## rhombohedral Hf3La4O12 (R-3)
ML-r²SCAN results
R (below Eg): 0.129

## orthorhombic CrY3O7 (C222_1)
ML-r2SCAN+U and HSE06 results
R (below Eg): 0.153

## monoclinic SnZnTaMg6RaO12 (P2_1)
ML-r²SCAN results
R (below Eg): 0.117

## cubic SrRbAsO3 (P2_13)
ML-HSE06 results
R (below Eg): 0.0628

## CuNp2O6 (Pbcn)
ML-PBEsol+U results
R (below Eg): 0.193

## trigonal Mn2CaP2 (P-3m1)
ML-HSE06 results
R (below Eg): 0.247

## monoclinic Cu5Sc3Y2Ba5Te15 (C2/c)
ML-HSE06 results
R (below Eg): 0.238

## orthorhombic Y5BaO7F3 (Cmc2_1)
ML-r²SCAN results
R (below Eg): 0.088

## monoclinic Al4Ba3O9 (Cm)
ML-r²SCAN results
R (below Eg): 0.070

## monoclinic As2O5 (arsenic anhydride) (C2/m)
ML-r²SCAN results
R (below Eg): 0.088

## monoclinic CoRaTeO6 (C2)
ML-HSE06 results
R (below Eg): 0.113

## cubic Bi2TcCr2KO9 (I23)
ML-PBEsol+U results
R (below Eg): 0.248

## orthorhombic IrMnSr4O8 (Cmmm)
ML-r2SCAN+U and HSE06 results
R (below Eg): 0.141

## tetragonal Ni11Co3Nb4O24 (I4mm)
ML-HSE06 results
R (below Eg): 0.142

## triclinic SrBiO5As (P-1)
ML-HSE06 results
R (below Eg): 0.094

## trigonal Bi2Cs3H9 (P-3m1)
ML-HSE06 results
R (below Eg): 0.101